Machine-learning estimates, not calculations

Fm-3m InTe(111) on Fm-3m ScN(100) / ML-r2SCAN+rVV10 (remark: this method failed a lab check: work of separation) / work of separation W_sep 0.56 J m-2